## Ti3AlC(110) deposited on LiF(100)
ML-r2SCAN+rVV10 with HSE06 band edges results
remark: this method failed a lab check
Φ_Bn: 4.10 eV

## (111) Mg2 Sn1 surface (Fm-3m)
ML-r2SCAN+rVV10 results
surface energy σ: 0.63 J/m2